Machine-learning estimates for materials that may not exist

We ran ML-DFT-r2SCAN on a (010) slab of ordered TiGe1.5Si0.5 (space group Pmma, no. 51) and found that its work function is 4.28 eV.

We ran ML-DD-RSH-CAM on a Zn_Tb center in Tb2Ti2O5S2 (space group I4/mmm, no. 139) (remark: further charges may be stable; 4f levels left out) and found that its transition level above valence band (0/-1) is 0.24 eV.

When the orthorhombic Ca3Ti2O7 (100)/cubic Co3O4 (100) interface is calculated with ML-r2SCAN+rVV10 with HSE06 band edges, the valence offset (film less substrate) is -0.27 eV.

We ran ML-DFT-r2SCAN on a (111) slab of Cr7MoN8 (space group Fm-3m, no. 225) and found that its surface energy is 2.53 J/m2.

When HfNb2C2 (space group Immm) is calculated with ML-DFT-r2SCAN, the plasma frequency is 4.16 eV.

When YMnNiSi2 (space group I-4m2, no. 119) is calculated with ML-DFT-r2SCAN, the plasma frequency is 3.49 eV.

When a Zr_i center in Zr2SeO3 (space group C2/m, no. 12) is calculated with ML-DFT-HSE06 (remark: further charges may be stable), the transition level above valence band (+1/0) is 2.32 eV.

When Li4Cu3OF11 (space group P1, no. 1) is calculated with ML-r2SCAN+U, the shear modulus is 26.8 GPa.

When SrCa2Ga6Pd4 (space group P4/mmm) is calculated with ML-r2SCAN, from the Fermi surface, the mean plasma frequency is 4.81 eV.

We ran ML-r2SCAN+rVV10 on BaAu2Se2 (space group I41/amd) and found that its mean linear thermal expansion at 300 K is 10.2 ppm/K.

We ran ML-DFT-PBEsol on the (130) surface of NiAl3Ge3 (space group Cmcm) and found that its surface energy is 0.85 J/m2.

When La11SiTe7P3 (space group P63mc, no. 186) is calculated with ML-r2SCAN+rVV10, the shear modulus is 34.3 GPa.